Predictions of a model fitted to DFT (not simulated directly)

Within ML-r2SCAN meta-GGA, rhombohedral K3La3ZrO8 [R-3m] is found to have a static εr of 17.